# Machine-learning estimates for materials that may not exist

W3Ru2 in P4/mbm | ML-DFT-r2SCAN | bandwidth of hyperbolic dispersion: 0.000 eV